Every entry in this file is a machine-learned estimate of what the listed functional would return, not a calculated or measured result. Some random noise has been added.

[surrogate HSE06] The pairing energy (isolated neutral defects minus neutral pair, positive if bound) for Li substituting for Ge as a nearest neighbour of the Ni_Si substitutional defect in SiGe is about 1.21 eV.
Note that the surrogate HSE06 defect binding energy (pair and separate parts all uncharged, positive means bound) for substitutional C on the S site paired with one Ta atom in an interstitial position at nearest-neighbour distance in MoS2 (P63/mmc) is 3.0 eV.
Result for an interstitial F atom and F occupying one O site on neighbouring sites in SnO2, surrogate HSE06 level, pairing energy (isolated neutral defects minus neutral pair, positive if bound): 3.4 eV.
Question: For Si with substitutional Ru on the Si site sitting right next to one C atom in an interstitial position, what is the pair binding strength (energy by which the neutral pair lies below its separate neutral constituents) in surrogate HSE06? Answer: about 1.7 eV.
The value we adopt for the surrogate r2SCAN interfacial segregation energy of a single Ge atom replacing Si at an interface site in the ErBi/Si(111) stack (remark: an idealized interface) is -0.02 eV.
If surrogate HSE06 is used for one Sb atom in place of a host N atom adjacent to Ba substituting for Si in Si3N4 (P63/m) (remark: all defects neutral), the resulting pairwise binding energy is 5.7 eV.
In this work, the segregation energy per dopant atom for the Ru interstitial at the interface of LaSi2 on Ge(001) (remark: an idealized interface) at the surrogate r2SCAN level is -3.3 eV.
For the Sb(0001)-on-Ta-ended ε-Fe2N-type Ta2N(0001) interface carrying 11.0 atoms/nm² of S (remark: not checked against measurements), the relaxed work of adhesion expected from surrogate r2SCAN is about 0.0 J/m2.
The surrogate HSE06 result for the neutral-pair binding energy (positive when the pair is more stable than its separate neutral parts) of substitutional Mo on the Ge site and substitutional Ag in adjacent positions in the Ge (Fd-3m) lattice is 0.5 eV.
Surrogate HSE06 puts the defect-defect binding energy for Au on a host lattice site with the S-on-Ge substitution as its nearest neighbour in Ge (Fd-3m) (remark: all defects neutral) at 1.50 eV.
According to surrogate HSE06, the complex binding energy (sum of the two neutral formation energies minus that of the neutral pair) for Cr on the Ti sublattice in the first coordination shell of one Ni atom in an interstitial position in SrTiO3 (I4/mcm) equals 2.9 eV.
In surrogate r2SCAN, the work of separation after relaxation associated with Ta(110) deposited over an amount of O equivalent to 0.44 ML on anti-rutile-type Ti2N(111) (remark: not checked against measurements) is 2.3 J/m2.
Surrogate r2SCAN puts the relaxed adhesion energy (work per area to split the interface, minimized over which surface keeps the impurity) for Au(111)/MoB(112) (α-MoB structure) with 4.3 atoms/nm² of F between film and substrate (remark: not checked against measurements) at about 0.9 J/m2.
For Na at an interstitial site added to a vacancy whose nearest neighbours include four B in silicon, we find the surrogate HSE06 interstitial detachment energy (cost of moving the added interstitial far from the cluster, all species neutral) to be 3.34 eV.
With surrogate HSE06, the association energy (energy released on pairing, with all species neutral) for a single F interstitial taken up by the V_Ge defect in quartz-type GeO2 is 4.05 eV.
Checked the surrogate HSE06 binding energy (separated minus paired, all defects neutral) for In on the Ge sublattice as a nearest neighbour of an extra S atom between lattice sites in SiGe, ordered as zinc blende (the real alloy is random) and got about 0.4 eV.
